Estimates, from a fitted model

# ML-estimated bulk modulus [gigapascals]; ML-estimated thermal conductivity [W/(m K)]; ML-estimated volume per atom [Å³]; ML-estimated formation enthalpy [eV per atom]
GdRu₄Ge₁₂: 134 3.59 17.1 -0.33
Ru24Ge136: 106 7.4 17.7 -0.11
Pr0.96La0.04Sc0.95Sb: 66 4.48 27 -1.04
CdSnSb₂: 47.9 3.41 34 -0.05
Sr₂.₉₉Mg₀.₀₁Fe₁.₉₆B₀.₀₄Si₃O₁₂: 130 4.68 12.3 -2.98
Ca2AlTaO6: 181 3.68 11.1 -3.44
ZrSiS4: 44.7 2.85 22 -1.31
CoCr: 202 43.5 11.4 0.03
MoAsO₃: 85 5.4 12.8 -1.60
Ca₃Rh₂O₆: 152 3.63 11.9 -2.27
TbTa2Zn2: 116 17.7 19.0 -0.18
Sc2N: 123 25.0 15.7 -1.49
Mg₀.₉₉Mn₀.₀₁O₂H₂ (P3̄m1, no. 164): 41.0 15.7 8.2 -1.91
BaGe₄C₄: 80 15.0 16.5 0.08
SmRh₁₀Mo₂: 230 21.6 15.0 -0.25
Li₀.₅₆Ca₀.₄₄Mg₀.₄₆Ti₀.₅₄Si₂O₆: 113 3.23 11.3 -3.15